These calculated values have been blurred a little, so none is exact

At the approximate HSE06 hybrid DFT level, the complex formed by H at an interstitial site and N incorporated on the S sublattice in 2H-WS$_2$ shows a binding energy (positive if they attract) (Fermi level at the conduction band's bottom) of 2.5 eV.